Estimates for ideal, clean interfaces

Compound  Functional  Remark  W_sep [J m-2]
Cu(111) bonded to TiO2(001) (anatase type)  surrogate r2SCAN+rVV10  this method failed a lab check: a work of adhesion's change between two substrates  1.1
Sc(0001) bonded to scheelite-structured HfGeO4(001)  surrogate r2SCAN+rVV10  this method failed a lab check: a work of adhesion's change between two substrates  4
B1 MgO(100) covered by cubic V3Ge(100)  surrogate r2SCAN+rVV10  this method failed a lab check: work of separation  1.2
Cd(0001) bonded to rock salt-structured NbC(001)  surrogate r2SCAN+rVV10  this method has passed no lab check, and failed one on pairs that react  1.1
Fm-3m DyH2(111) on C2/c LuNbO4(110)  surrogate r2SCAN+rVV10  this method failed a lab check: work of separation  1.2
α-Al(100) covered by cubic SrTl(111)  surrogate r2SCAN+rVV10  -  1.5
L12 TmIn3(110) covered by α-V3S(110)  surrogate r2SCAN+rVV10  -  2.1
P6/mmm TiB2(10-12) on Ibam SiSe2(010)  surrogate r2SCAN+rVV10  this method failed a lab check: work of separation  2.2
orthorhombic BeSiN2(100) covered by monoclinic SrGa4O7(100)  surrogate r2SCAN+rVV10  -  2.9
rhombohedral LaAlO3(10-11) covered by ζ-Fe2N-type W2C(010)  surrogate r2SCAN+rVV10  this method failed a lab check: work of separation  2.3
cubic TaC(100) covered by tetragonal TaMoN(001)  surrogate r2SCAN+rVV10  -  3.9
Fm-3m ScS(100) on P-3c1 Mg4Ta2O9(0001)  surrogate r2SCAN+rVV10  this method failed a lab check: work of separation  0.6